Estimated by a model fitted to DFT

P63mc Ru7B3(10-10) on P63/m Ti3Se4(10-10) | ML-predicted r²SCAN+rVV10 | work of separation (WoS): 2.79 J m-2
Bi (0001)/CoSi2 (110) junction | ML-predicted r²SCAN+rVV10 | work of separation (WoS): 1.06 J m-2
wurtzite CuI (10-10)/LuVO4 (100) junction | ML-predicted r²SCAN+rVV10 | work of separation (WoS): 0.24 J m-2
TaSe3 (001)/BaZnF4 (010) junction | ML-predicted r²SCAN+rVV10 (remark: this method failed a lab check: work of separation) | work of separation (WoS): 0.24 J m-2
LuIr2 (111)/CuSe2 (101) junction | ML-predicted r²SCAN+rVV10 | work of separation (WoS): 3.36 J m-2
WN (0001)/Ta2Si (101) junction | ML-predicted r²SCAN+rVV10 | work of separation (WoS): 6.15 J m-2
Ru (0001)/YTaO4 (001) junction | ML-predicted r²SCAN+rVV10 (remark: this method failed a lab check: work of separation) | work of separation (WoS): 1.42 J m-2
GeSe (100)/Sm2O2S (0001) junction | ML-predicted r²SCAN+rVV10 | work of separation (WoS): 0.49 J m-2
Pt3Ge (101)/TmAu (110) junction | ML-predicted r²SCAN+rVV10 | work of separation (WoS): 3.52 J m-2
Pm-3m MgAu(111) on Fm-3m ZrO2(111) | ML-predicted r²SCAN+rVV10 (remark: this method failed a lab check: work of separation) | work of separation (WoS): 1 J m-2
P-3m1 NiTe2(0001) on C2/m Hf2Te(100) | ML-predicted r²SCAN+rVV10 | work of separation (WoS): 1.41 J m-2
RuAl (110)/RbAgO (110) junction | ML-predicted r²SCAN+rVV10 (remark: this method failed a lab check: work of separation) | work of separation (WoS): 0.77 J m-2
Pt2Ge3 (100)/SrMg2Bi2 (10-11) junction | ML-predicted r²SCAN+rVV10 (remark: this method failed a lab check: work of separation) | work of separation (WoS): 1.29 J m-2
BaMoO3 (100)/In (110) junction | ML-predicted r²SCAN+rVV10 | work of separation (WoS): 1.07 J m-2
ZrS (001)/OsAl2 (001) junction | ML-predicted r²SCAN+rVV10 (remark: this method failed a lab check: work of separation) | work of separation (WoS): 1.06 J m-2
Fm-3m YH2(111) on P-3m1 Ta2C(01-11) | ML-predicted r²SCAN+rVV10 | work of separation (WoS): 2.11 J m-2
A15 W (111)/Cs2PtCl6 (111) junction | ML-predicted r²SCAN+rVV10 (remark: this method failed a lab check: work of separation) | work of separation (WoS): 1.65 J m-2
KErS2 (0001)/CdF2 (111) junction | ML-predicted r²SCAN+rVV10 | work of separation (WoS): 0.46 J m-2
Mo3B2 (100)/cubic CdSe (100) junction | ML-predicted r²SCAN+rVV10 (remark: this method failed a lab check: work of separation) | work of separation (WoS): 2.47 J m-2
Cu (110)/BaNiF6 (10-10) junction | ML-predicted r²SCAN+rVV10 (remark: this method failed a lab check: work of separation) | work of separation (WoS): 1.4 J m-2
Fd-3m C(111) on P-3m1 SrMg2Bi2(0001) | ML-predicted r²SCAN+rVV10 | work of separation (WoS): 0.41 J m-2
tetragonal PbTiO3 (100)/ZnIn2Se4 (001) junction | ML-predicted r²SCAN+rVV10 | work of separation (WoS): 1.11 J m-2
MnPd (001)/HfTe3 (001) junction | ML-predicted r²SCAN+rVV10 | work of separation (WoS): 1.96 J m-2
P63/mmc Zr(10-11) on R-3m Ba3As2O8(0001) | ML-predicted r²SCAN+rVV10 (remark: this method failed a lab check: work of separation) | work of separation (WoS): 0.78 J m-2
Pm-3m ThRh3(110) on P63/mmc Zr(0001) | ML-predicted r²SCAN+rVV10 | work of separation (WoS): 5.57 J m-2
Pmmn RuB2(110) on I-42d MgSiAs2(110) | ML-predicted r²SCAN+rVV10 (remark: this method failed a lab check: work of separation) | work of separation (WoS): 1.97 J m-2
Ti9Se2 (100)/Cr (110) junction | ML-predicted r²SCAN+rVV10 | work of separation (WoS): 3.42 J m-2
Ti2N (110) (anti-rutile structure) covered by Ce (001) | ML-predicted r²SCAN+rVV10 (remark: this method has passed no lab check, and failed one on pairs that react) | interfacial cleavage energy: 2.8 J m-2
Ac (100)/rhombohedral Al2O3 (0001) junction | ML-predicted r²SCAN+rVV10 (remark: this method failed a lab check: work of separation) | work of separation (WoS): 2.02 J m-2
SrGa4 (112)/ZnTe (100) junction | ML-predicted r²SCAN+rVV10 (remark: this method failed a lab check: work of separation) | work of separation (WoS): 0.9 J m-2
Ta (111)/Pt2Te3 (0001) junction | ML-predicted r²SCAN+rVV10 | work of separation (WoS): 2.08 J m-2
Ta2C (01-11)/LaMg (110) junction | ML-predicted r²SCAN+rVV10 | work of separation (WoS): 2.57 J m-2